# Estimates from a network trained on simulations for real and hypothetical materials (not simulated directly)

We ran ML-r2SCAN with HSE06 band edges on C on H's site in C4H4CuN3O3 (Pnma) (remark: further charges may be stable) and found that its charge-state transition level (1+/0) referenced to the VBM is 0.41 eV. We ran ML-DD-RSH-CAM on Ti substituting for Al in Al2 C2 Mg1 (P-3m1, No. 164) (remark: further charges may be stable) and found that its charge-state transition level (1+/0) referenced to the VBM is 1.78 eV. We ran ML-r2SCAN+rVV10 with HSE06 band edges on S substituting for As in cadmium diarsenide (CdAs2) (I4_122, No. 98) (remark: further charges may be stable) and found that its charge-state transition level (1+/0) referenced to the VBM is 0.92 eV. When Br substituting for Se in Sc1 Se3 Si1 (R-3, No. 148) is calculated with ML-hybrid DFT (HSE06) (remark: further charges may be stable), the charge-state transition level (1+/0) referenced to the VBM is 1.95 eV. When the O self-interstitial in Ba1 Be2 Ge2 O7 (Pmn2_1, No. 31) is calculated with ML-r2SCAN with HSE06 band edges (remark: further charges may be stable), the charge-state transition level (1+/0) referenced to the VBM is 1.35 eV. When Cr substituting for In in Al1 In1 P2 (P-4m2, No. 115) is calculated with ML-hybrid DFT (HSE06) (remark: further charges may be stable), the charge-state transition level (1+/0) referenced to the VBM is 0.23 eV. When H on O's site in BaSrCaO3 (I4/mmm) is calculated with ML-hybrid DFT (HSE06) (remark: further charges may be stable), the charge-state transition level (1+/0) referenced to the VBM is 3.76 eV. When a N antisite on the Ge site in cadmium germanium nitride (CdGeN2) (Pna2_1, No. 33) is calculated with ML-r2SCAN with HSE06 band edges (remark: further charges may be stable), the charge-state transition level (1+/0) referenced to the VBM is 1.88 eV. When F substituting for O in Al1 In3 O6 (P-1, No. 2) is calculated with ML-hybrid DFT (HSE06) (remark: further charges may be stable), the charge-state transition level (1+/0) referenced to the VBM is 3.22 eV. We ran ML-DD-RSH-CAM on N substituting for Si in Ga2 Se1 Si1 (I-42d, No. 122) (remark: further charges may be stable) and found that its charge-state transition level (1+/0) referenced to the VBM is 1.33 eV. When F substituting for S in Pt2 Rb1 S3 (R-3m, No. 166) is calculated with ML-r2SCAN with HSE06 band edges (remark: further charges may be stable), the charge-state transition level (1+/0) referenced to the VBM is 0.95 eV. We ran ML-r2SCAN with HSE06 band edges on F substituting for O in strontium gallate (SrGa2O4) (P2_1/c, No. 14) (remark: further charges may be stable) and found that its charge-state transition level (1+/0) referenced to the VBM is 4.02 eV. We ran ML-r2SCAN with HSE06 band edges on O substituting for N in Ba2 N3 V1 (Cmce, No. 64) (remark: further charges may be stable) and found that its charge-state transition level (1+/0) referenced to the VBM is 2.28 eV. We ran ML-r2SCAN with HSE06 band edges on a vacancy on the Si sublattice in tribarium silicate (Ba3SiO5) (P4/ncc, No. 130) (remark: further charges may be stable) and found that its charge-state transition level (1+/0) referenced to the VBM is 1.03 eV. We ran ML-hybrid DFT (HSE06) on C on N's site in LiSi2N3 (Cmc21) (remark: further charges may be stable) and found that its charge-state transition level (1+/0) referenced to the VBM is 0.32 eV. We ran ML-hybrid DFT (HSE06) on interstitial H in SrSnO3 (Pnma) (remark: further charges may be stable) and found that its charge-state transition level (1+/0) referenced to the VBM is 3.56 eV. When Si on Ge's site in BaAg2GeS4 (I-42m) is calculated with ML-DD-RSH-CAM (remark: further charges may be stable), the charge-state transition level (1+/0) referenced to the VBM is 0.01 eV. We ran ML-hybrid DFT (HSE06) on H in an interstitial position in Be1 O3 Zn2 (Imm2, No. 44) (remark: further charges may be stable) and found that its charge-state transition level (1+/0) referenced to the VBM is 3.48 eV. We ran ML-hybrid DFT (HSE06) on Cd on Ge's site in Cs2CdGe4 (F-43m) (remark: further charges may be stable) and found that its charge-state transition level (1+/0) referenced to the VBM is 0.37 eV. We ran ML-r2SCAN with HSE06 band edges on O on N's site in AlWN3 (P21/m) (remark: further charges may be stable) and found that its charge-state transition level (1+/0) referenced to the VBM is 2.18 eV. We ran ML-r2SCAN with HSE06 band edges on Cl substituting for O in Cu2 O4 W1 (P-1, No. 2) (remark: further charges may be stable) and found that its charge-state transition level (1+/0) referenced to the VBM is 1.18 eV. When the O self-interstitial in Ba1 O4 Si1 Sr1 (P2_1/c, No. 14) is calculated with ML-r2SCAN with HSE06 band edges (remark: further charges may be stable), the charge-state transition level (1+/0) referenced to the VBM is 0.95 eV. We ran ML-r2SCAN with HSE06 band edges on C substituting for N in gallium(III) nitride (GaN) (P3m1, No. 156) (remark: further charges may be stable) and found that its charge-state transition level (1+/0) referenced to the VBM is 0.31 eV. We ran ML-DD-RSH-CAM on In substituting for Cd in Cd1 Cu2 Ge1 S2 Te2 (C2, No. 5) (remark: further charges may be stable) and found that its charge-state transition level (1+/0) referenced to the VBM is 1.23 eV.